Task: estimate the ML-HSE06 result for MnPtNbO₆ (P4₂nm).
Answer: estimated band gap 1.70 eV

Q: What does ML-HSE06 give for C14H11SnClN4S (P-1)?
A: The estimated band gap is 2.69 eV.

Task: estimate the ML-HSE06 result for tetragonal Fr$_{5}$AgPoO$_{2}$ (P4/mmm).
Answer: estimated band gap 1.53 eV

Task: estimate the ML-HSE06 result for Fr3TmBr6 (C2/c) (remark: 4f levels left out).
Answer: estimated band gap 5.30 eV

Task: estimate the ML-G0W0 with spin-orbit coupling result for Ge3TeS2 (P3m1).
Answer: estimated band gap 0.71 eV

Q: What does ML-DD-r2SCANH give for YWSbO6 (P2/c)?
A: The estimated band gap is 4.81 eV.

Q: What does ML-HSE06 give for tetragonal PbBeBr$_{4}$ (I4$_{1}$/a)?
A: The estimated band gap is 4.18 eV.

Q: What does ML-HSE06 give for trigonal BaLa$_{2}$Ga$_{2}$As$_{4}$ (P-3c1)?
A: The estimated band gap is 0.00 eV.